Calculated results with some random noise added

We ran approximate HSE06 on a complex of a Cl_O substitution and Sn in place of one Ga atom in β-Ga2O3 and found that its binding energy (positive if they attract) (Fermi level at the conduction band's bottom) is -1.33 eV.

When the Sn_Hf-Sr_Hf pair in monoclinic HfO2 (P21/c) is calculated with approximate HSE06 (remark: the host may rearrange around Sn_Hf–Sr_Hf(+1); a lower state of Sn_Hf–Sr_Hf(+1) may be missing; the host may rearrange around Sr_Hf(+1)), the complex binding energy, Sn_Hf(0) + Sr_Hf(+1) → Sn_Hf–Sr_Hf(+1) is 0.05 eV.